Estimated by a model fitted to DFT

ML-predicted HSE06 run on o-hafnium(IV) oxide [Pca21], pair made of Na in an interstitial position and a Hf vacancy defect (remark: shallow levels aren't counted) finished: (+1/0) defect level above the top of the valence band = 1.42 eV
estimated HSE06 run on α-Al2O3 [R-3c], Fe on Al's site next to interstitial Fe finished: association energy (Fe_Al^{0} + Fe_i^{+1} → (Fe_Al-Fe_i)^{+1}, > 0 is attractive) = 1.02 eV